Q: What does ML-r²SCAN+U give for Co3SnO6 (C2/m, no. 12)?
A: The bulk modulus is 195 GPa.

Task: estimate the ML-DFT (r2SCAN) result for La6As2PF6 (P-31m).
Answer: ΔEf -3.1 eV per atom

Q: What does ML-hybrid DFT (HSE06) give for Cu3CoSc8Se16 (P-4m2)?
A: The predicted VBM–CBM gap is 0.0 eV.

Task: estimate the ML-DFT (r2SCAN) result for amorphous Si59Y34Ta7 oxynitride with 10% N (remark: a learned potential made the glass).
Answer: formation energy per atom -3.0 eV per atom

Task: estimate the ML-DFT (r2SCAN) result for a neutral nitrogen monovacancy in NiNd2N3 (Immm, no. 71) (nitrogen chemical potential at its upper limit).
Answer: E_form 0.2 eV

Q: What does an ML model of the study of a defect (r²SCAN, against HSE06's band edges) give for substitutional antimony in Si (Cmcm, no. 63) (remark: further charges may be stable)?
A: The defect formation enthalpy at mid-gap EF under the growth conditions most favourable to the defect is 0.7 eV.

Q: What does ML-r²SCAN+rVV10 give for bilayer LuI3 (remark: this method failed a lab check)?
A: The W_sep is 0.18 J/m².

Task: estimate the ML-r²SCAN+rVV10 result for Ga7In7ThTe23 (C2, no. 5).
Answer: effective mass of electrons 0.8 mₑ

Task: estimate the ML-r²SCAN+rVV10 with HSE06 band edges result for Cr(110) on KBr(110) (rock salt structure).
Answer: n-SBH 1.3 eV

Task: estimate the ML-r²SCAN+rVV10 result for AgSnAsS3 (P21/m).
Answer: hole effective mass mp* 0.6 mₑ

Task: estimate the ML-r²SCAN with HSE06's shift result for amorphous Hf70Zr30 oxynitride with 48% N (remark: a learned potential made the glass; this method failed a lab check).
Answer: predicted Tauc-plot optical bandgap 3.1 eV

Q: What does ML-r²SCAN+rVV10 give for Mg3Ge2S2 (R-3m, no. 166)?
A: The predicted VBM–CBM gap is 0.0 eV.

Task: estimate the ML-GW (G0W0 from r²SCAN) result for GaScZn3BaO7 (P63mc, no. 186).
Answer: predicted VBM–CBM gap 4.6 eV

Q: What does ML-r²SCAN+rVV10 give for Cd2Al2Ho4YbTe12 (P2/m, no. 10) (absolute temperature 300 K)?
A: The phonon thermal conductivity of the isotopically pure crystal is 1.0 W/(m·K).

Task: estimate the ML-r²SCAN with HSE06's shift result for amorphous Sb20Ge15Se31Te34 (remark: a learned potential made the glass; this method failed a lab check).
Answer: predicted Tauc-plot optical bandgap 1.0 eV

Q: What does ML-r²SCAN+rVV10 give for Cl12H2AgBr2N4 (P-1, no. 2)?
A: The hole effective mass mp* is 6 mₑ.